MoIr/AlGaAs₂(001) by ML-r²SCAN with HSE06 band edges (remark: this method failed a lab check) => electron barrier 0.91 eV
TiC4In (C2/m) by ML-r2SCAN => estimated band gap 0.00 eV
AgSiHfO₅ (C2/c, no. 15) by ML-r2SCAN => estimated band gap 0.67 eV
CaV2O6 (Pnma) by ML-HSE06 => static dielectric constant 16.6
NiGe₄ (F-43m, no. 216), pair of Ni_Ge and Ge_Ni antisite defects, charge: 0 by ML-r2SCAN => energy to exchange two nearby atoms 1.57 eV
Ag₂GaBO₄ (P1, no. 1), V_O defect by ML-HSE06 (remark: further charges may be stable) => transition level above valence band (+1/0) 1.03 eV
Cr₃Si/AlAs(001) by ML-r2SCAN => interface energy 2.22 J/m²
BaPbZn₂F₈ (I-4, no. 82) by ML-HSE06 => estimated band gap 6.45 eV
NaBeAs (F-43m, no. 216), (100) surface by ML-r2SCAN => ionization potential 2.96 eV
Li₄Ca₂Ge₃TeO₁₃ (R3m, no. 160), (10-14) surface by ML-r2SCAN => adsorption energy of S by r2SCAN -0.14 eV
Ag₂CaTiSe₄ (I-4, no. 82) by ML-r²SCAN and r²SCAN+rVV10 => static dielectric constant 9.9
ordered Mg₀.₅Zn₀.₅Te (Pmn2₁, no. 31) by ML-HSE06 => electronic permittivity 6.03